Properties predicted by machine learning for known or invented materials:

We ran ML-r2SCAN+rVV10 on the Cu₃Au(111)/PdSe₂ monolayer contact and found that its unrelaxed work of separation is 1.5 J/m².

We ran ML-r2SCAN+rVV10 on the ZrSiTe/Sb₂Te₃ monolayer contact and found that its unrelaxed work of separation is 0.3 J/m².

We ran ML-r2SCAN+rVV10 on the Nb₂CS₂/TiS₃ monolayer contact and found that its unrelaxed work of separation is 0.3 J/m².

We ran ML-r2SCAN+rVV10 on monolayer ZrS3 on Pt(111) and found that its unrelaxed work of separation is 1.4 J/m².

We ran ML-r2SCAN+rVV10 on the VSe₂/h-BN monolayer contact and found that its unrelaxed work of separation is 0.3 J/m².

We ran ML-r2SCAN+rVV10 on the TiN(100)/MoSi₂N₄ monolayer contact and found that its unrelaxed work of separation is 0.5 J/m².

When the Zn(0001)/ZrNCl monolayer contact is calculated with ML-r2SCAN+rVV10, the unrelaxed work of separation is 0.3 J/m².

When the Rh(110)/PbI₂ monolayer contact is calculated with ML-r2SCAN+rVV10, the unrelaxed work of separation is 1.7 J/m².

When monolayer GaS on Tl(0001) is calculated with ML-r2SCAN+rVV10, the unrelaxed work of separation is 0.3 J/m².

When the TaS₂/α-In₂Se₃ monolayer (octahedral In down) contact is calculated with ML-r2SCAN+rVV10, the unrelaxed work of separation is 0.3 J/m².

When monolayer TiS3 on TaSe2 is calculated with ML-r2SCAN+rVV10, the unrelaxed work of separation is 0.3 J/m².

When the PdBi₂/BiOBr monolayer contact is calculated with ML-r2SCAN+rVV10, the unrelaxed work of separation is 0.3 J/m².